Surrogate-model predictions

Within surrogate HSE06 hybrid DFT, Cd on Zr's site next to F on O's site in monoclinic ZrO2 (P21/c) (remark: shallow levels aren't counted) is found to have a transition level above valence band (+1/0) of 0.92 eV.
A defect pair of an interstitial cobalt atom and an interstitial copper atom (Co_i–Cu_i) in 2H-MoS2 was studied in estimated HSE06 hybrid DFT (remark: shallow levels aren't counted), where its transition level above valence band (+2/+1) equals 0.74 eV.